All values below are estimates from a machine-learned model of what the named method would give, not calculations or measurements. Some random noise has been added.

The energy of segregation (dopant at the optimal interface site minus dopant in the semiconductor) that estimated r2SCAN assigns to an interface between Ir2Si and SiGe(110) containing a single F interstitial (remark: an idealized interface) is -1.8 eV.
In estimated r2SCAN, the best-site segregation energy associated with the Zn_Si substitutional defect in the interfacial region of LaB6 (relaxed from COD 2104747)/Si(111) (remark: an idealized interface) is -1.5 eV.
The estimated HSE06 pair binding energy (neutral charge states, negative if unbound) for substitutional C on the Zn site as a nearest neighbour of Si substituting for S in ZnS (F-43m) is 4.8 eV.
Result for a defect pair in wurtzite ZnO with the O interstitial next to an interstitial H atom, estimated HSE06 level, binding energy (drop in energy from two distant neutral defects to one neutral pair): about 2.2 eV.
For a system consisting of monoclinic HfO2 with one Al atom in an interstitial position sitting right next to an extra Cr atom between lattice sites, the estimated HSE06 defect-pair binding energy (all species neutral, positive for attraction) is 0.2 eV.
With estimated HSE06, the pair dissociation energy (energy needed to split the neutral pair into isolated neutral defects) for a defect pair in SiGe, ordered as zinc blende (the real alloy is random) with a single Ag atom replacing Si next to the Ta_Si substitutional defect is 1.2 eV.
The separation energy per unit area (after relaxation, impurity kept on the side that minimizes the energy) obtained with estimated r2SCAN for the In(101)/YF3(111) (β-YF3 structure) junction incorporating O at a coverage of 1.08 ML (remark: not checked against measurements) is 1.03 J/m².
Density functional theory with estimated r2SCAN puts the best-site segregation energy (interface minus semiconductor interior) for one S atom in place of a host Si atom at the interface of Rh2Ge on SiGe(001) (remark: an idealized interface) at -1.73 eV.
We consider the Na-on-Ge substitution and the H-on-Si substitution in adjacent positions in the SiGe lattice, for which the estimated HSE06 pair binding energy (energy of the isolated neutral defects minus that of the neutral pair) is 2.7 eV.
With exchange and correlation described by estimated HSE06, the neutral-state binding energy for Al at an interstitial site in the first coordination shell of the La_Ge substitutional defect in SiGe, ordered as zinc blende (the real alloy is random) is about 2.66 eV.
